1. cubic Mg6Al10Cu7 (space group Pm-3m): ML-r2SCAN Drude plasma energy ħΩ_p 4.95 eV
2. cubic HfMnPt4 (space group F-43m): ML-r2SCAN predicted band gap Eg 0.00 eV
3. amorphous As81Mg11Ti8 oxynitride with 18% N: ML-HSE06 (remark: a learned potential made the glass) predicted band gap Eg including band-tail states 3.33 eV
4. PbOs on top of a-Al2O3: ML-r2SCAN (remark: a learned potential made the glass) work of separation with slabs frozen at the interface geometry 0.24 J/m²
5. tetragonal BaXeF8 (space group P422): ML-r2SCAN+rVV10 formation energy from the elements -1.82 eV/atom
6. monoclinic Bi4Co3Te(1 0 -2) surface (space group Pm): ML-r2SCAN+rVV10 E_surf 0.57 J/m²
7. SrCa3Y8Cu8O24 (space group P-3m1): ML-r2SCAN+U shear modulus 55 GPa
8. trigonal K4Zr5O12(10-11) surface (space group P-3m1): ML-r2SCAN ionization potential (IP) 4.93 eV
9. LaInCuHgSe5 (space group P1): ML-HSE06 predicted band gap Eg 0.08 eV
10. trigonal CsK2At3(01-14) surface (space group P-3m1): an ML model of the study of adsorption in HSE06 (starting from r2SCAN's structures) adsorption energy E_ads of H at the HSE06 level 1.72 eV
11. monoclinic BaW3O10 (space group P21/c), O self-interstitial: ML-HSE06 (remark: further charges may be stable) transition level ε(1+/0) measured from the VBM 1.61 eV
12. Sr2MgCuZn2 (space group Ibam): ML-r2SCAN Drude plasma energy ħΩ_p 3.64 eV